Mo(110) coating on zinc blende-structured SiC(110) by ML-r2SCAN+rVV10 (remark: this method failed a lab check) → separation work 4.13 J/m²